Surrogate-model predictions

Task: estimate the estimated r2SCAN+rVV10 result for the ZrC(100) (Fm-3m)/Au(100) (Fm-3m) interface.
Answer: work of separation per unit area 2.29 J m⁻²

Q: What does estimated r2SCAN+rVV10 give for the NiSb(10-10) (P6_3/mmc)/NiB(010) (Cmcm) interface?
A: The work of separation per unit area is 1.44 J m⁻².

Task: estimate the estimated r2SCAN+rVV10 result for the Ir3Si(001) (I4/mcm)/LaZn(110) (Pm-3m) interface.
Answer: work of separation per unit area 4.16 J m⁻²

Task: estimate the estimated r2SCAN+rVV10 result for C2/m NbAs2(001) on Immm Nb3B4(001).
Answer: work of separation per unit area 3.99 J m⁻²

Task: estimate the estimated r2SCAN+rVV10 result for the YZn(110) (Pm-3m)/TiSi(110) (Pnma) interface.
Answer: work of separation per unit area 2.69 J m⁻²

Q: What does estimated r2SCAN+rVV10 give for the TbAs(100) (Fm-3m)/LaOF(100) (P4/nmm) interface (remark: this method failed a lab check: work of separation)?
A: The work of separation per unit area is 0.82 J m⁻².

Q: What does estimated r2SCAN+rVV10 give for the MgH2(100) (P4_2/mnm)/GeSe(001) (Pnma) interface?
A: The work of separation per unit area is 0.34 J m⁻².

Q: What does estimated r2SCAN+rVV10 give for the CaAg(001) (Cmcm)/MnGa(001) (P4/mmm) interface?
A: The work of separation per unit area is 2.24 J m⁻².

Q: What does estimated r2SCAN+rVV10 give for P42/mnm RuO2(100) on P-6m2 MoP(10-10)?
A: The work of separation per unit area is 2.22 J m⁻².

Q: What does estimated r2SCAN+rVV10 give for the Sb2Se3(100) (Pnma)/KZnF3(100) (Pm-3m) interface?
A: The work of separation per unit area is 0.38 J m⁻².

Q: What does estimated r2SCAN+rVV10 give for the Ti2Se(100) (Pnnm)/SiO2(10-10) (P3_221) interface (remark: this method failed a lab check: work of separation)?
A: The work of separation per unit area is 2.74 J m⁻².

Task: estimate the estimated r2SCAN+rVV10 result for B-terminated MgB2(10−14) with a TiN(001) overlayer (remark: this method has passed no lab check, and failed one on pairs that react).
Answer: interface separation energy 1.08 J m⁻²

Q: What does estimated r2SCAN+rVV10 give for P4/mmm MnAl(201) on P21/c La2SiO5(100) (remark: this method failed a lab check: work of separation)?
A: The work of separation per unit area is 1.31 J m⁻².

Q: What does estimated r2SCAN+rVV10 give for the LaPt2(110) (Fd-3m)/Co2Si(100) (Pnma) interface?
A: The work of separation per unit area is 3.32 J m⁻².

Q: What does estimated r2SCAN+rVV10 give for Pa-3 PdSb2(110) on I-42d AgInSe2(101) (remark: this method failed a lab check: work of separation)?
A: The work of separation per unit area is 0.88 J m⁻².

Q: What does estimated r2SCAN+rVV10 give for the Pd16S7(110) (I-43m)/RuO2(100) (P4_2/mnm) interface?
A: The work of separation per unit area is 1.76 J m⁻².

Task: estimate the estimated r2SCAN+rVV10 result for Pm-3n Cr3Si(111) on Pmmn Cu3Sn(021).
Answer: work of separation per unit area 3.44 J m⁻²

Task: estimate the estimated r2SCAN+rVV10 result for the TiGe2(010) (Fddd)/RuAl(111) (Pm-3m) interface.
Answer: work of separation per unit area 4.76 J m⁻²

Q: What does estimated r2SCAN+rVV10 give for Fd-3m YRh2(100) on P-6m2 MoC(10-10)?
A: The work of separation per unit area is 4.11 J m⁻².

Q: What does estimated r2SCAN+rVV10 give for P4/nmm CuMnAs(001) on C2/m Pt3Si(10-1)?
A: The work of separation per unit area is 3.25 J m⁻².

Q: What does estimated r2SCAN+rVV10 give for I41/amd WB(112) on I-4 Ni3P(100)?
A: The work of separation per unit area is 4.56 J m⁻².

Q: What does estimated r2SCAN+rVV10 give for P63/mmc Ru(0001) on P-62m TaN(11-20)?
A: The work of separation per unit area is 3.09 J m⁻².

Q: What does estimated r2SCAN+rVV10 give for the Nb(110) (Im-3m)/FeAl6(001) (Cmcm) interface?
A: The work of separation per unit area is 3.82 J m⁻².

Q: What does estimated r2SCAN+rVV10 give for the TiSb2(110) (I4/mcm)/AlP(110) (F-43m) interface (remark: this method failed a lab check: work of separation)?
A: The work of separation per unit area is 1.06 J m⁻².

Q: What does estimated r2SCAN+rVV10 give for Sc(0001) on YF3(010) (β-YF3 structure) (remark: this method failed a lab check: a work of adhesion's change between two substrates)?
A: The interface separation energy is 1 J m⁻².

Q: What does estimated r2SCAN+rVV10 give for the LaPt2(111) (Fd-3m)/Rh(111) (Fm-3m) interface?
A: The work of separation per unit area is 3.83 J m⁻².

Task: estimate the estimated r2SCAN+rVV10 result for I4/mmm Ca4P2O(001) on Pm-3m RbCaF3(100).
Answer: work of separation per unit area 1.14 J m⁻²

Task: estimate the estimated r2SCAN+rVV10 result for the Sr2NI(0001) (R-3m)/SnF4(001) (I4/mmm) interface.
Answer: work of separation per unit area 0.19 J m⁻²

Q: What does estimated r2SCAN+rVV10 give for the Nb2Se3(10-1) (P2_1/m)/HfO2(001) (P4_2/nmc) interface (remark: this method failed a lab check: work of separation)?
A: The work of separation per unit area is 0.37 J m⁻².

Task: estimate the estimated r2SCAN+rVV10 result for the Rh(111) (Fm-3m)/TaSi2(10-11) (P6_422) interface.
Answer: work of separation per unit area 4.75 J m⁻²

Task: estimate the estimated r2SCAN+rVV10 result for YSi(111) with a Ni(001) overlayer (remark: this method has passed no lab check, and failed one on pairs that react).
Answer: interface separation energy 3.55 J m⁻²

Q: What does estimated r2SCAN+rVV10 give for the Sm(0001) (P6_3/mmc)/MnPS3(001) (C2/m) interface (remark: this method failed a lab check: work of separation)?
A: The work of separation per unit area is 2.07 J m⁻².